Surrogate-model predictions

{"formula": "Fm-3m PbSe(100) on F-43m TiPtSn(100)", "xc": "ML-predicted r²SCAN+rVV10", "work of separation [J/m²]": 1.5}
{"formula": "CoSi(111)/MgI2(0001) junction", "xc": "ML-predicted r²SCAN+rVV10", "remark": "this method failed a lab check: work of separation", "work of separation [J/m²]": 0.5}
{"formula": "BaMg2Bi2(10-11)/SrSi6N8(100) junction", "xc": "ML-predicted r²SCAN+rVV10", "work of separation [J/m²]": 1}
{"formula": "Mo(110)/ZnAl2O4(100) junction", "xc": "ML-predicted r²SCAN+rVV10", "remark": "this method failed a lab check: work of separation", "work of separation [J/m²]": 2.6}
{"formula": "Rh(111) coating on TaN-ended ε-Fe2N-type Ta2N(11−21)", "xc": "ML-predicted r²SCAN+rVV10", "remark": "this method has passed no lab check, and failed one on pairs that react", "work of separation [J/m²]": 5.2}
{"formula": "CdZnTe2(112) [zincblende (110)]/AgAlTe2(110) junction", "xc": "ML-predicted r²SCAN+rVV10", "work of separation [J/m²]": 0.8}
{"formula": "Mo3Ge(100)/CrB4(101) junction", "xc": "ML-predicted r²SCAN+rVV10", "work of separation [J/m²]": 3.8}
{"formula": "AlTi4N3(0001)/GdAlO3(110) junction", "xc": "ML-predicted r²SCAN+rVV10", "remark": "this method failed a lab check: work of separation", "work of separation [J/m²]": 2.4}
{"formula": "AuBr(001)/CuAlTe2(110) junction", "xc": "ML-predicted r²SCAN+rVV10", "work of separation [J/m²]": 0.2}
{"formula": "GdNbO4(010)/Nd2O3(01-11) junction", "xc": "ML-predicted r²SCAN+rVV10", "work of separation [J/m²]": 1.3}
{"formula": "Al3Sc(111) on SrVO3(110) (cubic perovskite structure)", "xc": "ML-predicted r²SCAN+rVV10", "remark": "this method has passed no lab check, and failed one on pairs that react", "work of separation [J/m²]": 1.6}
{"formula": "P6/mmm HfB2(0001) on Fm-3m ZrB12(100)", "xc": "ML-predicted r²SCAN+rVV10", "work of separation [J/m²]": 5.4}
{"formula": "V2AlC(0001)/V2C(110) junction", "xc": "ML-predicted r²SCAN+rVV10", "work of separation [J/m²]": 4.9}
{"formula": "R-3m PtCoO2(0001) on Im-3m Fe(111)", "xc": "ML-predicted r²SCAN+rVV10", "work of separation [J/m²]": 5.3}
{"formula": "LaSe(100)/CuSbS2(001) junction", "xc": "ML-predicted r²SCAN+rVV10", "remark": "this method failed a lab check: work of separation", "work of separation [J/m²]": 1.6}
{"formula": "TeO3(01-12)/B6O(0001) junction", "xc": "ML-predicted r²SCAN+rVV10", "work of separation [J/m²]": 4.9}
{"formula": "Pnma Cr3C(001) on P-3m1 Pr2O2Se(01-11)", "xc": "ML-predicted r²SCAN+rVV10", "remark": "this method failed a lab check: work of separation", "work of separation [J/m²]": 2.3}
{"formula": "Nb3B2(100)/NdSb(100) junction", "xc": "ML-predicted r²SCAN+rVV10", "work of separation [J/m²]": 2.3}
{"formula": "P63/mmc Zr2InN(0001) on Fm-3m DyH2(111)", "xc": "ML-predicted r²SCAN+rVV10", "work of separation [J/m²]": 2.3}
{"formula": "Si(110)/MgS(100) junction", "xc": "ML-predicted r²SCAN+rVV10", "work of separation [J/m²]": 0.6}
{"formula": "In(001)/LaPt2(100) junction", "xc": "ML-predicted r²SCAN+rVV10", "work of separation [J/m²]": 2.3}
{"formula": "LaCd(110)/HfH2(112) junction", "xc": "ML-predicted r²SCAN+rVV10", "work of separation [J/m²]": 2}
{"formula": "ScAlN2(010) [wurtzite (10-10)]/Ba3P14(010) junction", "xc": "ML-predicted r²SCAN+rVV10", "work of separation [J/m²]": 1.1}
{"formula": "4H SiC(0001)B/GaSb(110) junction", "xc": "ML-predicted r²SCAN+rVV10", "work of separation [J/m²]": 1.7}